Surrogate-model predictions

Compound  Functional  Remark  Work of separation [J m-2]
Fm-3m CaF2(110) on P42/ncm AuBr(001)  ML-predicted r2SCAN+rVV10  -  0.2
Pm-3m cobalt aluminide (111) deposited on I4/mcm ditantalum silicide (112)  ML-predicted r2SCAN+rVV10  -  5.04
titanium nitride (001) on Co-terminated cobalt monosilicide (111) (FeSi structure)  ML-predicted r2SCAN+rVV10  this method has passed no lab check, and failed one on pairs that react  1.91
P-6m2 tantalum nitride (10-10) deposited on Cmcm vanadium monoboride (010)  ML-predicted r2SCAN+rVV10  -  5.15
Pm-3m ErMg(111) on Pnma Ni2Ge(001)  ML-predicted r2SCAN+rVV10  -  3.67
P6/mmm niobium diboride (10-11) deposited on R-3m potassium lanthanum sulfide (0001)  ML-predicted r2SCAN+rVV10  this method failed a lab check: work of separation  0.37
Cmcm Nb2B3(010) deposited on P-3m1 Ni2In3(01-11)  ML-predicted r2SCAN+rVV10  -  2.99
P4/mmm platinum manganese (001) deposited on Pnma strontium hafnate (010)  ML-predicted r2SCAN+rVV10  this method failed a lab check: work of separation  1.7
Cmmm Ta5B6(010) deposited on R-3m RbLaSe2(10-14)  ML-predicted r2SCAN+rVV10  this method failed a lab check: work of separation  1.13
P6_3/mmc palladium monotelluride (0001) deposited on Cmc2_1 Cs2Se3(110)  ML-predicted r2SCAN+rVV10  this method failed a lab check: work of separation  0.73
P-3m1 Ni2In3(10-10) deposited on R-3c gallium oxide (10-11)  ML-predicted r2SCAN+rVV10  this method failed a lab check: work of separation  1.72
P4/mmm CoPt(001) deposited on P4/nmm HfSiS(001)  ML-predicted r2SCAN+rVV10  -  2.09
Pm-3m HfIr3(100) deposited on P2_13 cobalt monosilicide (100)  ML-predicted r2SCAN+rVV10  -  4.78
Cmcm niobium monoboride (111) deposited on Fm-3m lutetium monosulfide (100)  ML-predicted r2SCAN+rVV10  -  2.73
P6_3/mmc manganese antimonide (10-11) deposited on Immm Na2PtO2(011)  ML-predicted r2SCAN+rVV10  this method failed a lab check: work of separation  0.75
Fm-3m platinum(100) deposited on Pm-3m MgPd(111)  ML-predicted r2SCAN+rVV10  -  3.72
Cd(0001) on Mo2N(001) (anti-anatase structure)  ML-predicted r2SCAN+rVV10  this method has passed no lab check, and failed one on pairs that react  1.85
Pnma YAlO3(100) on P42/nmc HfO2(100)  ML-predicted r2SCAN+rVV10  -  2.39
Pbcn divanadium carbide (010) deposited on P6_3/mmc Ti2AlN(0001)  ML-predicted r2SCAN+rVV10  -  4.82
P6_3/mmc lithium arsenide (10-11) deposited on P4/nmm actinium oxybromide (001)  ML-predicted r2SCAN+rVV10  -  0.28
P6_3/mmc strontium(0001) deposited on Imm2 copper germanium telluride (101)  ML-predicted r2SCAN+rVV10  -  1.62
Ibam Ba2ZnSb2(110) deposited on Cmcm La3TaO7(110)  ML-predicted r2SCAN+rVV10  -  1.14
P21/m TaSe3(001) on P63/mmc Pm(0001)  ML-predicted r2SCAN+rVV10  -  2.49
P6_3/mmc AlTi4N3(0001) deposited on P-3m1 BaMg2As2(0001)  ML-predicted r2SCAN+rVV10  this method failed a lab check: work of separation  2.02